Neural-network predictions for possibly hypothetical materials:

We ran ML-r²SCAN on MgAlO(InO3) in Pnma and found that its modulus of elasticity in shear is 91 GPa.
When RbSbSiO5 in Pna21 is calculated with ML-r²SCAN (remark: without LO-TO splitting), the maximum zone-center phonon frequency (no LO-TO splitting) is 1060 cm^-1.
We ran ML-HSE on the (130) RaCoOS surface in Cmcm (from the bulk band edges) and found that its VBM depth below vacuum is 4.49 eV.
When the (100) CdZnGeS4 surface in I-4 (from the bulk band edges) is calculated with ML-HSE, the VBM depth below vacuum is 7.56 eV.
We ran ML-r2SCAN+rVV10 on Hf24.6Sr14.1Al6.8O16.3N38.1 glass (remark: a learned potential made the glass) and found that its dens. is 7.17 g/cm³.
When arsenic-tellurium-sulfur glass (40 at.% As, 28 at.% Te and 32 at.% S) is calculated with ML-r2SCAN with HSE06's shift (remark: a learned potential made the glass; this method failed a lab check), the predicted E_Tauc is 1.05 eV.
When Rb2KAlSb2 in Ibam is calculated with ML-r2SCAN+rVV10, the electron effective mass m* is 0.38 m_0.
When the (001) ZrAgZn surface in C2/m is calculated with ML-r²SCAN, the E_surf is 1.21 J m⁻².
We ran ML-r2SCAN+rVV10 on the tetragonal zirconia(101)/hexagonal aluminum diboride (0001) interface (remark: this method failed a lab check) and found that its interface separation energy is 1.60 J m⁻².
When the (10-14) Li6Cd3Si3Sn2S14 surface in R-3 is calculated with ML-r2SCAN+rVV10, the VBM depth below vacuum is 5.15 eV.
We ran ML-r2SCAN+rVV10 on Pm-3m ZrIr3(100) on P6/mmm TiB2(0001) (remark: this method failed a lab check) and found that its interface separation energy is 6.83 J m⁻².
When AgMg(110)/calcium molybdate (001) is calculated with ML-r2SCAN+rVV10 (remark: this method failed a lab check), the work of interfacial separation per unit area is 0.76 J m⁻².
We ran ML-r2SCAN+rVV10 with HSE06 band edges on P4/nmm LaCuOSe(102) on Fm-3m PbSe(110) and found that its hole barrier from LaCuOSe into PbSe is 0.02 eV.
We ran ML-r2SCAN+rVV10 on a learned potential's paths on Te vacancy migration in GaTi2Te4 in P2/m (path: the easiest) and found that its diffusion energy barrier is 0.95 eV.
When β-Al0.5Ga1.5O3/β-Al1.25Ga0.75O3 on β-AlGaO3(001) is calculated with an ML model of a dielectric-dependent hybrid + spin-orbit coupling (remark: this method failed a lab check), the electron barrier from β-Al0.5Ga1.5O3 into β-Al1.25Ga0.75O3 is 0.79 eV.
We ran ML-r2SCAN with HSE06's shift on Ti15.5Ta9.8Mg6.1Si2.4O66.3 glass (remark: a learned potential made the glass; this method failed a lab check) and found that its predicted E_Tauc is 4.28 eV.
When WSnS2 in R-3m is calculated with ML-HSE, the predicted VBM–CBM gap is 0.00 eV.
When rhenium(0001)/corundum-structured indium oxide (11−20) is calculated with ML-r2SCAN+rVV10 (remark: this method failed a lab check), the work of interfacial separation per unit area is 2.44 J m⁻².
We ran ML-HSE on S-site N in Ag2BeSiS4 in I-4 (remark: further charges may be stable) and found that its trap level Et − Ev (0/-) is 0.46 eV.
We ran ML-r²SCAN on the (011) ThLaN surface in Pmn21 and found that its E_surf is 0.96 J m⁻².
We ran ML-r2SCAN+U on Be3Ga2Si6O18 in P6/mcc and found that its incompressibility is 173 GPa.
When the (100) CaY5In4 surface in P4/mmm is calculated with ML-r²SCAN, the workfunction is 3.25 eV.
When Sc6Ge3TeS2 in C2/m is calculated with ML-HSE, the predicted VBM–CBM gap is 0.00 eV.
We ran ML-r²SCAN on a dilute Cr dopant in fcc Rh and found that its enthalpy of dissolution of the solute from its elemental form is -0.57 eV.
We ran an ML model of a dielectric-dependent hybrid + spin-orbit coupling on potassium tantalate/BiAlO3 on KTaO3(001) (remark: this method failed a lab check) and found that its electron barrier from KTaO3 into BiAlO3 is -0.43 eV.
We ran ML-r²SCAN on Ba3SbO6 in P21/c and found that its predicted VBM–CBM gap is 0.00 eV.
When In3CoO6 in P-1 is calculated with ML-PBEsol+U (remark: without LO-TO splitting), the maximum zone-center phonon frequency (no LO-TO splitting) is 662 cm^-1.
We ran ML-HSE06 + spin-orbit coupling on Si0.125Ge0.875/AlAs on InP(110) (remark: this method failed a lab check) and found that its electron barrier from Si0.125Ge0.875 into AlAs is 0.59 eV.
We ran ML-r2SCAN+rVV10 with HSE06 band edges on ML antimony telluride/nickel ditelluride (remark: this method failed a lab check) and found that its φBn is 0.04 eV.
We ran ML-r2SCAN+rVV10 on ML platinum disulfide/vanadium nitride (100) and found that its unrelaxed interfacial cleavage energy is 0.95 J m⁻².
We ran ML-r²SCAN on MgRh2Ga in P4/mmm and found that its formation energy per atom is -0.71 eV/atom.
We ran ML-r2SCAN+rVV10 on the (100) surface of Sr3ZrSe5 in P21/c and found that its VBM depth below vacuum is 4.79 eV.